Learned estimates of DFT results for possibly hypothetical materials (not first-principles results):

Task: estimate the ML-HSE06 result for Nb on Hf's site in Hf7ZrO16 in P-1 (remark: further charges may be stable).
Answer: (-/0) charge transition level above the VBM 4.2 eV

Q: What does ML-r²SCAN+rVV10 with HSE06 band edges give for lithium substituting for zinc (Li_{Zn}) in triclinic Cu2ZnGeTeS3 in P1 (remark: further charges may be stable)?
A: The (-/0) charge transition level above the VBM is 0.1 eV.

Q: What does ML-r²SCAN with HSE06 band edges give for copper substituting for germanium (Cu_{Ge}) in orthorhombic SnGeO4 in Cmmm (remark: further charges may be stable)?
A: The (-/0) charge transition level above the VBM is 1.8 eV.

Task: estimate the ML-r²SCAN with HSE06 band edges result for niobium substituting for zirconium (Nb_{Zr}) in rhombohedral Ba2Zr7O16 in R-3 (remark: further charges may be stable).
Answer: (-/0) charge transition level above the VBM 4.7 eV

Task: estimate the ML-HSE06 result for rubidium substituting for barium (Rb_{Ba}) in orthorhombic BaIn4O7 in Pnma (remark: further charges may be stable).
Answer: (-/0) charge transition level above the VBM 0.6 eV

Q: What does ML-HSE06 give for iron substituting for scandium (Fe_{Sc}) in rhombohedral Lu3ScO6 in R-3 (remark: further charges may be stable)?
A: The (-/0) charge transition level above the VBM is 3.8 eV.

Task: estimate the ML-HSE06 result for indium substituting for zinc (In_{Zn}) in cubic Zn8TeSe7 in F-43m (remark: further charges may be stable).
Answer: (-/0) charge transition level above the VBM 2.3 eV

Task: estimate the ML-r²SCAN with HSE06 band edges result for a missing indium atom (v_{In}) in monoclinic Na3Ce2InS6 in Cm (remark: further charges may be stable).
Answer: (-/0) charge transition level above the VBM 0.8 eV

Task: estimate the ML-r²SCAN+rVV10 with HSE06 band edges result for the hydrogen interstitial (H_{i}) in monoclinic K2TeI6 in P21/c (remark: further charges may be stable).
Answer: (-/0) charge transition level above the VBM 1.4 eV

Task: estimate the ML-r²SCAN with HSE06 band edges result for Ga on Si's site in Au2BeSiS4 in I-42m (remark: further charges may be stable).
Answer: (-/0) charge transition level above the VBM 0.1 eV

Q: What does ML-HSE06 give for indium substituting for aluminum (In_{Al}) in spodumene (LiAlSi2O6) (remark: further charges may be stable)?
A: The (-/0) charge transition level above the VBM is 6.4 eV.

Task: estimate the ML-HSE06 result for Cl on O's site in LaSiBO5 in P31 (remark: further charges may be stable).
Answer: (-/0) charge transition level above the VBM 5.5 eV

Task: estimate the ML-HSE06 result for the hydrogen interstitial (H_{i}) in rhombohedral YAu3Te3 in R-3 (remark: further charges may be stable).
Answer: (-/0) charge transition level above the VBM 0.3 eV

Task: estimate the ML-HSE06 result for a silver-on-magnesium antisite defect (Ag_{Mg}) in tetragonal AgMgSbO4 in I-4 (remark: further charges may be stable).
Answer: (-/0) charge transition level above the VBM 1.2 eV

Q: What does ML-r²SCAN+rVV10 with HSE06 band edges give for interstitial aluminum (Al_{i}) in rhombohedral YBi2AlO6 in R3 (remark: further charges may be stable)?
A: The (-/0) charge transition level above the VBM is 3.3 eV.

Q: What does ML-r²SCAN with HSE06 band edges give for O vacancy in CoSbO4 in C2/c (remark: further charges may be stable)?
A: The (-/0) charge transition level above the VBM is 2.6 eV.